| compound | symmetry | case | theory | remark | result |
|---|---|---|---|---|---|
| BaZn2(PO4)2 | P21/c | - | ML-r2SCAN | - | A_U 0.7 |
| Ni2IrO4 | Fd-3m | - | ML-r²SCAN+U | - | maximum local magnetic moment 1.6 Bohr magnetons |
| V6IrZr2 | P21/c | - | ML-r2SCAN | - | resistivity × MFP, worst axis 25 ×10⁻¹⁶ Ω m² |
| LaAs6P3S16 | Pmc21 | - | ML-r²SCAN+rVV10 | - | net spin moment 0.00 μ_B/atom |
| CuInF6 | P-1 | at T = 300 K | ML-r2SCAN | - | ω at 50% κ_ph accumulation 55 1/cm |
| Mg8Co4BiAu8 | P21212 | - | ML-r2SCAN | - | density of states at the Fermi energy including spin-orbit interaction 0.30 per eV per atom |
| CeNdW2I2O6 | I41/amd | - | ML-r²SCAN+rVV10 shifted to the HSE06 gap | - | ideal solar cell efficiency for a 0.5 μm thick absorber with direct absorption only 9 % |
| C3F5BrN2O | P21/c | - | ML-HSE06 | - | estimated direct gap E_g^dir 4.8 eV |
| AuZnPd2 | Amm2 | - | ML-r2SCAN | - | volume-normalised absorption cross-section of a small spherical particle in water over 700–1350 nm 5.4 μm²/μm³ |
| ordered Ga0.125Al0.875N | Cm | Be-for-Al substitution (Be_Al) | ML-r²SCAN, against HSE06's band edges | - | distance of the deepest charge transition level from the closer band edge 1.2 eV |
| Ra2Nd2O5 | P4/mmm | - | ML-r2SCAN | - | ab-plane hole mass 1.2 mₑ |
| Nb3Ir4In2 | C2/m | - | ML-r2SCAN | - | spin polarization at the Fermi level 16 % |
| nickel (001) coating on dititanium nitride (111) (anti-rutile structure) | - | - | ML-r²SCAN+rVV10 | - | interface spacing 1.9 angstrom |
| Fe3Ni2PbO2F10 | C2/m | - | ML-HSE06 | - | estimated direct gap E_g^dir 2.6 eV |
| Ba6Sr4La25Ir5 | P3m1 | - | ML-r2SCAN | - | lowest plasma frequency ω_p 1.1 eV |
| CrSnNbO6 | P42nm | at T = 300 K | ML-r²SCAN+U | - | ω at 50% κ_ph accumulation 82 1/cm |
| Cs7Zr2F15 | Pnma | - | ML-r2SCAN | - | specific heat at constant volume at 298 K 0.39 J/(g K) |
| pyrochlore Y2Mn2O7 | - | - | ML-r²SCAN+U | - | elastic modulus c12 129 GPa |
| FeCoNiPdPt | P3m1 | - | ML-r²SCAN+rVV10 | - | volume-normalised absorption cross-section of a small spherical particle in water over 700–1350 nm 3.8 μm²/μm³ |
| Ti4MnRuC2 | P-6m2 | - | ML-r2SCAN | - | wavelength at the reflectance minimum 500 nm |
| YTa2Ru3 | P4/mmm | - | ML-r2SCAN | - | elastic modulus c66 83 GPa |
| La3V3Ag5P3F5 | P4/nmm | - | ML-r2SCAN | - | interband ε_2 at 0.75 eV 10 |
| ordered Sc0.125Ga0.875N | Cm | C-for-N substitution (C_N), at the defect's most favorable μ limit | ML-r²SCAN with HSE06 band edges | further charges may be stable | defect formation energy at the valence band maximum (q = -1) 3.6 eV |
| ordered Hg0.5Cd0.5Cl | R-3m | - | ML-r²SCAN+rVV10 | - | ab-plane hole mass 0.7 mₑ |
| Cs2TaBr4OF | P2/c | - | ML-r²SCAN+rVV10 | - | cell volume per atom 32 Å3/atom |
| RbSmSe2 | R-3m | - | ML-r²SCAN+rVV10 | - | ab-plane hole mass 0.5 mₑ |
| Sr3Pt4Al7 | C2/m | - | ML-r2SCAN | - | plasmonic quality factor −ε_1/ε_2 at 633 nm 0.5 |
| Mg4MnSe5 | C2/m | - | ML-r2SCAN | - | largest spin magnetic moment in an atom-centered sphere 4.5 Bohr magnetons |
| La3Rh3GaSn2 | Amm2 | - | ML-r2SCAN | - | DOS at the Fermi level 0.7 per eV per atom |
| Ba2ScS3 | C2/m | - | ML-r²SCAN+rVV10 | - | energy of the lowest-lying plasmon 2 eV |
| Y7IrV8O32 | I-4 | - | ML-r²SCANh | - | maximum local magnetic moment 0.9 Bohr magnetons |
| ordered Zn0.25Cd1.75SeO | P-1 | - | ML-r²SCAN + SOC | - | valence-band spin-splitting energy 0.0 meV |